Estimated by a model fitted to DFT

formula & method & remark & work of separation [J/m²] \\
\hline
orthorhombic Fe$_3$Al$_2$Si$_4$(010)/rhombohedral Cs$_2$O(0001) interface & ML-estimated r²SCAN+rVV10 & this method failed a lab check: work of separation & 0.56 \\
β-Co(111)/face-centered cubic Pd(100) interface & ML-estimated r²SCAN+rVV10 & - & 3.81 \\
Im-3m Fe(111) on Immm V3B4(112) & ML-estimated r²SCAN+rVV10 & - & 5.03 \\
hexagonal NbSi$_2$(10$\bar{1}$1)/trigonal HfTe$_2$(0001) interface & ML-estimated r²SCAN+rVV10 & - & 0.73 \\
tetragonal CuMnAs(001)/orthorhombic ZrPtGe(001) interface & ML-estimated r²SCAN+rVV10 & - & 3.25 \\
monoclinic CuAl(001)/cubic KMgF$_3$(100) interface & ML-estimated r²SCAN+rVV10 & this method failed a lab check: work of separation & 0.75 \\
Pbam Bi2Al4O9(100) on I-42m Cu2CdSnS4(001) & ML-estimated r²SCAN+rVV10 & - & 0.44 \\
cubic NbC(100)/orthorhombic Pd$_3$S(111) interface & ML-estimated r²SCAN+rVV10 & - & 2.76 \\